crystal	space group	theory	result
Hf2ON2	I4/mmm, tetragonal	ML-DFT (r2SCAN)	hole mass 0.7 m_e
Al6Ba4O13	I-43m, cubic	ML-DFT (r2SCAN)	hole mass 8 m_e
CuCrHfS4	Imma	ML-DFT (r2SCAN)	hole mass 0.8 m_e
C15H14La2OS	P-1	ML-r2SCAN+rVV10	hole mass 6 m_e
HoCrTeO6	P-31c	ML-r2SCAN+U+rVV10	hole mass 7 m_e
Cr3Al2Nb5O20	P21, monoclinic	ML-r2SCAN+U	hole mass 16 m_e
Tl2GeS4	P-1	ML-r2SCAN+rVV10	hole mass 1.1 m_e
Cs4TmLuI2Cl16	P21/m	ML-DFT (r2SCAN)	hole mass 9 m_e
SnTb2K6Se3S17	Pbam, orthorhombic	ML-DFT (r2SCAN)	hole mass 2.8 m_e
Ta3Sc11O24	P1, triclinic	ML-DFT (r2SCAN)	hole mass 7 m_e
LiMnO4·3H2O	P63mc, hexagonal	ML-r2SCAN+rVV10	hole mass 11 m_e
Sr16Ge15SiO48	P31, trigonal	ML-DFT (r2SCAN)	hole mass 10 m_e
Cr2Ra3S6	R-3c, rhombohedral	ML-r2SCAN+rVV10	hole mass 2.1 m_e
GaBaAgF6	P312, trigonal	ML-DFT (r2SCAN)	hole mass 25 m_e
H19C19SN9O10	P3	ML-r2SCAN+rVV10	hole mass 12 m_e
Mn3SmPb2Ca2O8	I4/mmm, tetragonal	ML-DFT (r2SCAN)	hole mass 0.9 m_e
KH2PO3	P21/c	ML-DFT (r2SCAN)	hole mass 18 m_e
Fe2Be3Mg2Se8	P-43m, cubic	ML-r2SCAN, averaged at 300 K, over all directions	mean hole mass 1.9 mₑ
ZnCoCsH6	P312, trigonal	ML-DFT (r2SCAN)	hole mass 7 m_e
C20H28Br2O4	P-1, triclinic	ML-r2SCAN+rVV10	hole mass 9 m_e
double perovskite UNiSr2O6	-	ML-r2SCAN+U	hole mass 2.5 m_e
Ba3GeH5C9N5	P-1, triclinic	ML-r2SCAN+rVV10	hole mass 4 m_e
Ta5Cl2O10F3	Pna21, orthorhombic	ML-r2SCAN+rVV10	hole mass 5 m_e
Be2WMoN4	Pmn21	ML-HSE06 with spin-orbit coupling where it matters, averaged at 300 K, over all directions	mean hole mass in HSE06 0.6 mₑ
SnZnRb2	Cmcm, orthorhombic	ML-DFT (r2SCAN)	hole mass 1.3 m_e
Sr5Zr3Mo3N13	P-1	ML-DFT (r2SCAN)	hole mass 5 m_e
Zn2CuY2P3	P63/mmc, hexagonal	ML-DFT (r2SCAN)	hole mass 0.3 m_e
Y2O2Se	P-3m1	ML-DFT (r2SCAN)	hole mass 0.9 m_e
URb3Si2S6	C2/m, monoclinic	ML-r2SCAN+rVV10	hole mass 8 m_e
OsSrF6	R-3m, rhombohedral	ML-r2SCAN+rVV10	hole mass 15 m_e
thorium nitride bromide (ThNBr)	P4/nmm, tetragonal	ML-r2SCAN+rVV10	hole mass 1.2 m_e
KBa2SbS5	I4/mcm	ML-r2SCAN+rVV10	hole mass 1.3 m_e